Surrogate-model predictions for known or invented materials.

With ML-r2SCAN+rVV10 with HSE06 band edges, we obtain for a film of delafossite PtCoO2 (0001) on cubic MgAl2O4 (110) (remark: this method failed a lab check) a ΦBn of 3.90 eV.

Calculations on Pm-3m MgPd(110) on R-3m TlBiS2(10-14), fit 2 with ML-r2SCAN+rVV10 with HSE06 band edges (remark: this method failed a lab check) yield a ΦBn of -0.41 eV.

Calculations on Fm-3m ErSb(100) on I4/mmm K2HgO2(001) with ML-r2SCAN+rVV10 with HSE06 band edges (remark: this method failed a lab check; 4f levels left out) yield a ΦBn of 1.90 eV.

With ML-r2SCAN+rVV10 with HSE06 band edges, we obtain for a film of monoclinic MoTe2 (001) on tetragonal Sr2TiO4 (001) (remark: this method failed a lab check) a ΦBn of 2.68 eV.

With ML-r2SCAN+rVV10 with HSE06 band edges, we obtain for a film of ε-Cu15Si4 (110) on rhombohedral Al2O3 (0001) (remark: this method failed a lab check) a ΦBn of 4.57 eV.

With ML-r2SCAN+rVV10 with HSE06 band edges, we obtain for a film of tetragonal Ir3Si (001) on rhombohedral Ca2PI (0001) (remark: this method failed a lab check) a ΦBn of 1.39 eV.

Calculations on a film of cubic Ti2C (111) on trigonal ZrSe2 (0001) with ML-r2SCAN+rVV10 with HSE06 band edges (remark: this method failed a lab check) yield a ΦBn of 0.11 eV.

With ML-r2SCAN+rVV10 with HSE06 band edges, we obtain for a film of tetragonal NbAs (101) on orthorhombic Ag3AsS4 (010) (remark: this method failed a lab check) a ΦBn of 0.69 eV.

Calculations on a film of β-Mn-type Mo3Al2C (100) on orthorhombic AlGaN2 (010) [wurtzite (10-10)], fit 2 with ML-r2SCAN+rVV10 with HSE06 band edges (remark: this method failed a lab check) yield a ΦBn of 1.82 eV.

Calculations on a film of B2 NdZn (100) on tetragonal AcOCl (001) with ML-r2SCAN+rVV10 with HSE06 band edges (remark: this method failed a lab check; 4f levels left out) yield a ΦBn of 1.01 eV.

With ML-r2SCAN+rVV10 with HSE06 band edges, we obtain for Pm-3n W(110) on P-3m1 CaMg2Sb2(0001) (remark: this method failed a lab check) a ΦBn of 0.45 eV.

With ML-r2SCAN+rVV10 with HSE06 band edges, we obtain for a film of hexagonal NiAs (10-10) on cubic La2O3 (110) (remark: this method failed a lab check) a ΦBn of 2.13 eV.

Calculations on a film of cubic YMg (100) on α-Li2O (111) with ML-r2SCAN+rVV10 with HSE06 band edges (remark: this method failed a lab check) yield a ΦBn of 2.18 eV.

With ML-r2SCAN+rVV10 with HSE06 band edges, we obtain for a film of rhombohedral LiPb (11-20) on hexagonal SrAgP (10-10) (remark: this method failed a lab check) a ΦBn of 0.93 eV.

With ML-r2SCAN+rVV10 with HSE06 band edges, we obtain for a film of cubic Ir (100) on triclinic HfZrO4 (101) [baddeleyite (-101)] (remark: this method failed a lab check) a ΦBn of 2.41 eV.

Calculations on Pm-3m CuAu3(111) on Pna21 ZnSiN2(010) with ML-r2SCAN+rVV10 with HSE06 band edges (remark: this method failed a lab check) yield a ΦBn of 2.59 eV.

With ML-r2SCAN+rVV10 with HSE06 band edges, we obtain for a film of NaCl-type InTe (111) on tetragonal BiOF (001) (remark: this method failed a lab check) a ΦBn of 0.53 eV.

With ML-r2SCAN+rVV10 with HSE06 band edges, we obtain for a film of cubic Co2MnGa (100) on cubic BP (110), fit 2 (remark: this method failed a lab check) a ΦBn of 1.32 eV.

With ML-r2SCAN+rVV10 with HSE06 band edges, we obtain for a film of tetragonal Co2B (101) on scheelite-type CaWO4 (101) (remark: this method failed a lab check) a ΦBn of 1.65 eV.

Calculations on a film of D03 Fe3Si (100) on rhombohedral KNdS2 (10-14) with ML-r2SCAN+rVV10 with HSE06 band edges (remark: this method failed a lab check; 4f levels left out) yield a ΦBn of 0.58 eV.

With ML-r2SCAN+rVV10 with HSE06 band edges, we obtain for a film of hexagonal Ti2InN (0001) on rhombohedral CaPtF6 (01-12) (remark: this method failed a lab check) a ΦBn of 1.42 eV.

Calculations on a film of tetragonal Nb4O5 (100) on cubic PbSe (110) with ML-r2SCAN+rVV10 with HSE06 band edges (remark: this method failed a lab check) yield a ΦBn of -0.32 eV.

Calculations on a film of face-centered cubic Al (100) on rhombohedral LaAlO3 (11-20) with ML-r2SCAN+rVV10 with HSE06 band edges (remark: this method failed a lab check) yield a ΦBn of 0.91 eV.

With ML-r2SCAN+rVV10 with HSE06 band edges, we obtain for Fm-3m Ca(100) on P-4m2 Si3Ge(112) [diamond structure (110)] (remark: this method failed a lab check) a ΦBn of 0.38 eV.